Approximate values: calculated results with some random noise added.

For a complex of a scandium dopant on a magnesium site and a nitrogen dopant on an oxygen site (Sc<sub>Mg</sub>–N<sub>O</sub>) in rock-salt magnesia, the approximate PBE0 binding energy (positive if they attract) (N_O(-1) + Sc_Mg(+1) → N_O–Sc_Mg(0)) is about 0.98 eV.
Method: approximate HSE06; property: segregation energy (from the interior of Ge); structure: interfacial H_i in GaAs/Ge(001) (1.55×10¹⁴ per cm²) (remark: another sort of site lies lower); value: about -0.11 eV.
The predicted transition level above valence band (+2/+1) for a complex of a carbon dopant on a boron site and a carbon dopant on a boron site (C<sub>B</sub>–C<sub>B</sub>) in h-boron nitride, using approximate r2SCAN, is about 1.52 eV.
Next is the Al-doped a-Ti<sub>0.50</sub>(Si,Ge)0.50/Si<sub>0.5</sub>Ge<sub>0.5</sub> contact (wide sample 7, dopant on Si site 1 in plane 3, coordination: 3 Ge + 1 Si), where approximate HSE06 with spin–orbit coupling puts the segregation energy from the bulk at about -0.11 eV.
